# Surrogate-model predictions for real and hypothetical materials (not calculations)

Q: What does ML-r2SCAN+rVV10 give for the (1 0 0) surface plane of monoclinic Ta8C3P2 (C2/m)?
A: The work function Φ is 4.86 eV.

Q: What does ML-r2SCAN+rVV10 give for the (1 1 0) surface plane of orthorhombic Rb2PtI5 (Cmmm)?
A: The work function Φ is 4.78 eV.

Q: What does ML-r²SCAN give for the (30-31) surface plane of hexagonal Ca2NiSi3 (P6/mmm)?
A: The work function Φ is 3.64 eV.

Task: estimate the ML-r²SCAN result for the (1 1 2) surface plane of tetragonal PoPd2Zn2 (I4/mmm).
Answer: work function Φ 4.44 eV

Q: What does ML-r²SCAN give for the (0 1 1) surface plane of monoclinic HfScFe2Co4C2 (Cm)?
A: The work function Φ is 3.69 eV.

Task: estimate the ML-r²SCAN result for the (11-20) surface of CoPt2Al4 (R-3m).
Answer: work function Φ 4.77 eV

Q: What does ML-r²SCAN give for the (110) surface of KMnSe2 (I-42d)?
A: The work function Φ is 4.56 eV.

Q: What does ML-r²SCAN give for the (3 3 1) surface plane of cubic HfFeCu2 (Fm-3m)?
A: The work function Φ is 4.13 eV.

Q: What does ML-r²SCAN give for the (41-50) surface plane of rhombohedral Lu3U3Pd8 (R-3)?
A: The work function Φ is 3.48 eV.

Q: What does ML-PBEsol give for the (20-21) surface of ScHfSe (P63/mmc)?
A: The work function Φ is 3.53 eV.

Q: What does ML-rev-vdW-DF2 give for the (0001) surface plane of trigonal ZrTe2 (P-3m1)?
A: The work function Φ is 5.03 eV.

Task: estimate the ML-r²SCAN result for the (0 1 0) surface plane of orthorhombic YCo2SnC (Cmcm).
Answer: work function Φ 4.10 eV

Task: estimate the ML-r²SCAN result for the (0001) surface of Zr2ZnC (P63/mmc).
Answer: work function Φ 4.24 eV

Task: estimate the ML-r2SCAN+rVV10 result for the (02-21) surface of Ir3Rh4 (R-3).
Answer: work function Φ 5.27 eV

Q: What does ML-r²SCAN give for the (11-1) surface of Mn5ZnRh2 (C2/c)?
A: The work function Φ is 3.93 eV.

Q: What does ML-r²SCAN give for the (11-20) surface plane of trigonal Ca2PdAl6 (P-3m1)?
A: The work function Φ is 3.82 eV.

Task: estimate the ML-r²SCAN result for the (2 1 1) surface plane of cubic TlVO3 (Pm-3m).
Answer: work function Φ 5.16 eV

Q: What does ML-r²SCAN give for the (100) surface of TiRhGe (Pnma)?
A: The work function Φ is 3.37 eV.

Task: estimate the ML-r²SCAN result for the (1 0 0) surface plane of cubic NaHfMoC8 (P-43m).
Answer: work function Φ 4.23 eV

Task: estimate the ML-r²SCAN result for the (001) surface of Ir3CoMn2 (P4/mmm).
Answer: work function Φ 4.33 eV

Task: estimate the ML-r²SCAN result for the (1 1 0) surface plane of tetragonal TaNi4P2 (P4_2/mnm).
Answer: work function Φ 4.64 eV

Task: estimate the ML-RPBE result for the (1 0 0) surface plane of monoclinic Pd4B (C2/c).
Answer: work function Φ 4.56 eV

Q: What does ML-r²SCAN give for the (110) surface of MoMnAl2 (P4mm)?
A: The work function Φ is 4.49 eV.

Task: estimate the ML-r²SCAN result for the (1 1 0) surface plane of cubic Pt3Pb (Pm-3m).
Answer: work function Φ 4.64 eV